Formula  Space group  Case  Method  Remark  Result
GaAs0.4375Sb0.5625/In0.8125Al0.1875As0.75P0.25 on InP(001)  -  -  ML-HSE06 + spin-orbit coupling  this method failed a lab check  conduction band discontinuity ΔE_c (positive if higher in In0.8125Al0.1875As0.75P0.25) -0.3 eV
Ca2 Ir1 O5 Sr1  Immm  (Ir_Ca + Ca_Ir) defect complex, charge: 0  ML-r2SCAN  -  total energy change on exchanging the positions of two nearby atoms 3.3 eV